amorphous TiSbS (atomic ratio Ti:Sb:S = 12:26:62) | ML-r²SCAN+rVV10 (remark: a learned potential made the glass) | mean coordination 3.0
amorphous FeCoSiC (atomic ratio Fe:Co:Si:C = 68:15:12:5) | ML-r²SCAN (remark: a learned potential made the glass) | mean coordination 12.3
amorphous Ge15Si6Te67Se12 | ML-r²SCAN+rVV10 (remark: a learned potential made the glass) | mean coordination 2.5
amorphous TiNiSr (atomic ratio Ti:Ni:Sr = 77:15:8) | ML-r²SCAN (remark: a learned potential made the glass) | mean coordination 12.0